formula; method; remark; predicted E_Tauc [eV]
amorphous Lu62Zr25Hf13 oxide; ML-r²SCAN with HSE06's shift; "a learned potential made the glass; this method failed a lab check"; 5.29
a-As0.37Ag0.37Sb0.26; ML-r²SCAN with HSE06's shift; "a learned potential made the glass; this method failed a lab check"; 0.42
amorphous Si14Te70Se16; ML-r²SCAN with HSE06's shift; "a learned potential made the glass; this method failed a lab check"; 0.74
amorphous Hf93Sr7 oxynitride with 14% N; ML-r²SCAN with HSE06's shift; "a learned potential made the glass; this method failed a lab check"; 4.18
amorphous silicon boron barium oxynitride (B/(Si+B+Ba) = 0.19, Ba/(Si+B+Ba) = 0.14, N/(N+O) = 0.7); ML-r²SCAN with HSE06's shift; "a learned potential made the glass; this method failed a lab check"; 4.46
amorphous silicon calcium lutetium oxynitride (Ca/(Si+Ca+Lu) = 0.09, Lu/(Si+Ca+Lu) = 0.05, N/(N+O) = 0.48); ML-r²SCAN with HSE06's shift; "a learned potential made the glass; this method failed a lab check"; 5.02
a-Ca0.83Ta0.17O1.26; ML-r²SCAN with HSE06's shift; "a learned potential made the glass; this method failed a lab check"; 4.84
a-Al0.48Sr0.22Si0.19Sc0.11O1.48; ML-r²SCAN with HSE06's shift; "a learned potential made the glass; this method failed a lab check"; 5.98
a-K0.84Si0.16O0.74; ML-r²SCAN with HSE06's shift; "a learned potential made the glass; this method failed a lab check"; 3.45
amorphous Ti55Nb45 oxide; ML-r²SCAN with HSE06's shift; "a learned potential made the glass; this method failed a lab check"; 4.06
a-Si0.51La0.39Al0.1O1.75; ML-r²SCAN with HSE06's shift; "a learned potential made the glass; this method failed a lab check"; 6.41
a-Zr0.55La0.17Ta0.16Al0.12O1.94; ML-r²SCAN with HSE06's shift; "a learned potential made the glass; this method failed a lab check"; 5.08